Estimates for ideal, clean interfaces

* tetragonal Fe₂B (001)/cubic Laves phase LuIr₂ (110) junction: ML-r2SCAN+rVV10 ideal work of separation (W_sep) 4.8 J/m²
* face-centered cubic Th (111)/orthorhombic LaYO₃ (110) junction: ML-r2SCAN+rVV10 (remark: this method failed a lab check: work of separation) ideal work of separation (W_sep) 1.52 J/m²
* monoclinic Ga₄GeO₈ (001)/antiferroelectric PbZrO₃ (001) junction: ML-r2SCAN+rVV10 ideal work of separation (W_sep) 1.77 J/m²
* rutile-type IrO₂ (101)/orthorhombic CaSnO₃ (010) junction: ML-r2SCAN+rVV10 (remark: this method failed a lab check: work of separation) ideal work of separation (W_sep) 1.71 J/m²
* K (110) deposited on Ta₃N₅ (011) (pseudobrookite type): ML-r2SCAN+rVV10 (remark: this method failed its lab check) separation work 1.22 J/m²
* cubic ZrIr₃ (100)/cubic MgAg (111) junction: ML-r2SCAN+rVV10 ideal work of separation (W_sep) 3.77 J/m²
* tetragonal TaO₂ (100)/cubic TiN (100) junction: ML-r2SCAN+rVV10 ideal work of separation (W_sep) 1.83 J/m²
* 3C-Ag (110)/rhombohedral RbLuSe₂ (0001) junction: ML-r2SCAN+rVV10 (remark: this method failed a lab check: work of separation) ideal work of separation (W_sep) 0.34 J/m²
* hexagonal Hf₂S (0001)/ζ-Fe2N-type V₂C (111) junction: ML-r2SCAN+rVV10 ideal work of separation (W_sep) 4.22 J/m²
* AlB2-type YbSi₂ (112̄1)/face-centered cubic Al (100) junction: ML-r2SCAN+rVV10 ideal work of separation (W_sep) 1.82 J/m²
* orthorhombic PtSi (011)/cubic Fe (100) junction: ML-r2SCAN+rVV10 ideal work of separation (W_sep) 3.45 J/m²
* cubic ZrN (100)/tetragonal CdZnTe₂ (001) [zincblende (100)] junction: ML-r2SCAN+rVV10 (remark: this method failed a lab check: work of separation) ideal work of separation (W_sep) 1.11 J/m²
* Fm-3m LiCl(100) on P21 Te2O5(001): ML-r2SCAN+rVV10 ideal work of separation (W_sep) 0.39 J/m²
* CsCl-type TbMg (110)/half-Heusler DyNiSb (110) junction: ML-r2SCAN+rVV10 (remark: this method failed a lab check: work of separation) ideal work of separation (W_sep) 1.94 J/m²
* cubic TmAu (100)/cubic BP (110) junction: ML-r2SCAN+rVV10 (remark: this method failed a lab check: work of separation) ideal work of separation (W_sep) 2.85 J/m²
* Fm-3m Au(110) on Pnnm InS(100): ML-r2SCAN+rVV10 (remark: this method failed a lab check: work of separation) ideal work of separation (W_sep) 0.73 J/m²
* Sc (0001) deposited on PbWO₄ (101) (scheelite type): ML-r2SCAN+rVV10 (remark: this method failed a lab check: a work of adhesion's change between two substrates) separation work 2.48 J/m²
* Pm-3m YMg(100) on Pnma Cr3C2(100): ML-r2SCAN+rVV10 ideal work of separation (W_sep) 3.66 J/m²
* CsCl-type ErMg (110)/monoclinic Ta₆S (101̄) junction: ML-r2SCAN+rVV10 ideal work of separation (W_sep) 2.8 J/m²
* bixbyite Lu₂O₃ (100)/cubic MgS (100) junction: ML-r2SCAN+rVV10 ideal work of separation (W_sep) 0.95 J/m²
* P63/mmc RhTe(10-10) on Cmce BaB2Se6(001): ML-r2SCAN+rVV10 (remark: this method failed a lab check: work of separation) ideal work of separation (W_sep) 0.29 J/m²
* 3C-Ag (110)/MAX-phase Zr₂InN (0001) junction: ML-r2SCAN+rVV10 ideal work of separation (W_sep) 2.95 J/m²
* cubic SrHg (100)/layered perovskite Ca₃Ti₂O₇ (100) junction: ML-r2SCAN+rVV10 (remark: this method failed a lab check: work of separation) ideal work of separation (W_sep) 1.27 J/m²
* I4/mmm SrGa4(101) on Im-3m Mo(110): ML-r2SCAN+rVV10 ideal work of separation (W_sep) 3.38 J/m²